Rough figures, taken from calculations and perturbed at random.

The approximate r2SCAN (Ansatz, relaxing) data give the ΔE<sub>seg</sub> per defect for the Σ5(310) grain boundary of W doped interstitially with Cl at site 2 as -3.44 eV.
Note that the approximate r2SCAN (Ansatz, relaxing) ΔE<sub>seg</sub> per defect for the Mo Σ13(320) GB (configuration 2) with the atoms at its large-volume site and its small-volume site each replaced by S is -2.2 eV.
The short answer is that the approximate r2SCAN (VASP, on a learned potential's structure, coarse mesh) ΔE<sub>seg</sub> per defect for the Σ3(112) grain boundary of molybdenum with solute O in interstice 2 is about -1.9 eV.
In approximate LDA (Quantum ESPRESSO, on a learned potential's structure, mesh ang: 32), the ΔE<sub>seg</sub> per defect associated with the Ru(10-11) GB with S_Ru at the compressed site is -1.5 eV.
This section concerns the Cl-doped Ir Σ7(123) grain boundary (small-volume substitutional site), whose ΔE<sub>seg</sub> per defect in approximate r²SCAN is about -1.77 eV.
If you need the ΔE<sub>seg</sub> per defect for the Cu Σ9(114) GB with S segregated to the spacious substitutional site, approximate r2SCAN (Ansatz, on a learned potential's structure, mesh ang: 32) gives -0.04 eV.
Here the ΔE<sub>seg</sub> per defect for the Σ5(210) grain boundary of Mo doped interstitially with S at site 1 is given by approximate LDA (Quantum ESPRESSO, on a learned potential's structure) as -2.19 eV.
